ML estimates for materials that may not exist:

We ran ML-HSE06 with spin–orbit coupling on the MgSe/InAs heterojunction grown on ZnSe(001) (remark: this method failed a lab check) and found that its electron barrier from the first layer into the second is -1.06 eV.

We ran ML-HSE06 with spin–orbit coupling on In0.6875Ga0.3125P/In0.75Al0.25P on GaAs(001) (remark: this method failed a lab check) and found that its electron barrier from the first layer into the second is 0.23 eV.

When Zn0.25Cd0.5Mg0.25S/In0.125Al0.875As0.625P0.375 on GaAs(110) is calculated with ML-HSE06 with spin–orbit coupling (remark: this method failed a lab check), the electron barrier from the first layer into the second is 0.41 eV.

We ran ML-HSE06 with spin–orbit coupling on the InP0.6875As0.3125/Hg0.375Zn0.625S0.6875Se0.3125 heterojunction grown on GaAs(001) (remark: this method failed a lab check) and found that its electron barrier from the first layer into the second is -0.23 eV.